Estimates, from a fitted model

Table. ML-estimated refractive index n.
Ca12Zn17O29: 1.90
Zn0.97Mg0.014Fe0.01Ca0.006C0.94Ru0.06O3: 1.84
Sr8Fe3Ge4Sb3O28: 1.88
CSeO: 1.68
CdGa4CuO8: 1.99
cubic Ca0.516Cd0.398Ba0.0808Sr0.0043F2 [Fm-3m, no. 225]: 1.48
SrHf(AsO4)2: 1.73
(NK4)2Cd2(SO4)3: 1.60
Rb2Mg2Te3O12: 1.77
Mg3GeO4F2: 1.62
MgSb: 4.10
KYRb2F6: 1.38
Ti0.88Gd0.12O1.893: 2.42
tetragonal Zn0.9Ni0.1F2 [P42/mnm, no. 136]: 1.50
RbEu6AsH2O13: 1.94
Ba2ScTe8In3: 2.96
(NH4)2PtBr6: 1.98
Y4ZrS4O4: 2.40
NiCl0.8Br1.2 [R-3m]: 2.06
ScBi0.7B0.3O3: 2.23
GdNaO8W2: 2.02
Zn0.516Mg0.398Sr0.0638Ca0.0213F2: 1.43
Ag2SnP2: 3.78
NdAg(SeO4)2: 1.79
trigonal Ni(HS)2 [P-3m1, no. 164]: 2.40
K3AgFeCl6: 1.67
orthorhombic antimony(III) hydride [Ama2, no. 40]: 2.11
Ca3Al2H12Se12: 2.11
Al2W4O11: 2.44
calcium bromide chloride: 1.70
BaH4SO6: 1.55
F2: 1.41